Estimates, from a fitted model

# ML-estimated zero-frequency dielectric constant; ML-estimated E_g [electron volts]
LiSrVO4: 9.8, 3.6
Cd3Fe2S6O18: 7.7, 3.3
GdFeCu2As2O10: 11.0, 2.3
La2CrCoO6 (#14): 20.9, 0.8
NaPrMgTeO6: 14.8, 4.0
LiTa0.3Nb0.7O3: 41.8, 3.9
Ca3MnO2(BO3)2 (#12): 12.6, 2.1
Ca3Pr2B4O12: 12.2, 6.1
Rb3TbCl6: 6.1, 6.4
Al0.3Ga0.7F3: 5.9, 8.8
Cd0.77Ca0.23O: 15.8, 2.7
YH7Ce2SO8: 10.9, 3.4
Se0.3O0.7: 10.0, 4.3
CuIF: 8.1, 1.5
ZnBi2O4: 23.6, 2.5
KNdNb2O7: 52, 3.6
O3ScTl: 18.7, 3.0
ScH3: 18.7, 2.4
HgP3PbO9: 14.2, 4.3
Ba2NdNb0.4Ta0.6Ce0.018O6.036 (#87): 39.6, 4.0
MgGa2H8O10: 7.2, 5.3
BiSbTeS2: 122, 0.42
GeLi9P5Zn: 11.7, 1.9
NaNdV4O12: 10.9, 2.7
Tb6HgTeMoO15: 17.5, 2.9
Y2NiO4: 18.9, 3.4
Al1.44Ga0.56O3: 10.5, 7.2
CdCo3Sb3S13: 19.6, 1.3
F8SbTa: 9.7, 5.1
Cu3O4Zn: 10.5, 1.6
KLaCl4: 7.8, 6.8
BiAl3(BS3)4: 12.9, 2.4